Learned estimates of DFT results for possibly hypothetical materials (not calculations).

ML-r2SCAN with HSE06 band edges predicts that the Se vacancy in Ta2Pd3Se8 (Pbam) (remark: further charges may be stable) has a transition level ε(0/+1) measured from the VBM of 0.32 eV.

ML-DFT-HSE06 gives substitutional Y on the Sr site in Sr2CoTaO6 (Fm-3m) (remark: further charges may be stable) a transition level ε(0/+1) measured from the VBM of 3.20 eV.

ML-DD-RSH-CAM gives substitutional Zr on the Sc site in NaSc3SiSn3Ge9Se19 (P63) (remark: further charges may be stable) a transition level ε(0/+1) measured from the VBM of 1.29 eV.

ML-DD-RSH-CAM gives substitutional La on the Ba site in Ba4MgSi2N6 (Fddd) (remark: further charges may be stable) a transition level ε(0/+1) measured from the VBM of 2.97 eV.

ML-DFT-HSE06 predicts that substitutional F on the O site in zinc orthostannate (Cmmm) (remark: further charges may be stable) has a transition level ε(0/+1) measured from the VBM of 2.47 eV.

ML-DD-RSH-CAM gives the Ca vacancy in CaMgS2 (Pmma) (remark: further charges may be stable) a transition level ε(0/+1) measured from the VBM of 0.72 eV.

ML-DFT-HSE06 predicts that F on O's site in MgCd3O4 (P-43m) (remark: further charges may be stable) has a transition level ε(0/+1) measured from the VBM of 1.79 eV.

ML-DD-RSH-CAM gives substitutional Nb on the Si site in ordered BeSiAs0.5P1.5 (C2) (remark: further charges may be stable) a transition level ε(0/+1) measured from the VBM of 0.44 eV.

ML-DD-RSH-CAM gives Mo on V's site in Sr2VN3 (C2/c) (remark: further charges may be stable) a transition level ε(0/+1) measured from the VBM of 2.44 eV.

ML-DD-RSH-CAM predicts that Ga on S's site in GeS2 (I-42d) (remark: further charges may be stable) has a transition level ε(0/+1) measured from the VBM of 2.15 eV.

ML-DFT-HSE06 gives substitutional Sb on the Ge site in Ag2BeGeS4 (I-4) (remark: further charges may be stable) a transition level ε(0/+1) measured from the VBM of 1.47 eV.

ML-r2SCAN+rVV10 with HSE06 band edges predicts that Au on Se's site in BaSe (Fm-3m) (remark: further charges may be stable) has a transition level ε(0/+1) measured from the VBM of 0.91 eV.

ML-DD-RSH-CAM gives substitutional vanadium on the La site in lanthanum scandate (Pnma) (remark: further charges may be stable) a transition level ε(0/+1) measured from the VBM of 2.65 eV.

ML-DFT-HSE06 predicts that Zr vacancy in Mg4ZrN4 (P-1) (remark: further charges may be stable) has a transition level ε(0/+1) measured from the VBM of 1.78 eV.

ML-DFT-HSE06 gives substitutional Zr on the La site in La2ScAlO6 (P21/c) (remark: further charges may be stable) a transition level ε(0/+1) measured from the VBM of 5.02 eV.

ML-r2SCAN with HSE06 band edges predicts that a S antisite on the Ag site in BaAg2SiS4 (I-42m) (remark: further charges may be stable) has a transition level ε(0/+1) measured from the VBM of 0.03 eV.